{"formula": "YPt2/O-terminated diamond (001) stack", "xc": "ML-r²SCAN with HSE06 band edges", "remark": "this method failed a lab check", "n-type barrier height [eV]": 4.16}